ML estimates for real and hypothetical materials (not simulated directly)

When Sb22H5I2N2Cl2F5 (#2) is calculated with ML-HSE06 hybrid DFT, the predicted bandgap is 0.99 eV. When Cs2ReI4Br2 (#12) is calculated with ML-HSE06 hybrid DFT, the predicted bandgap is 2.20 eV.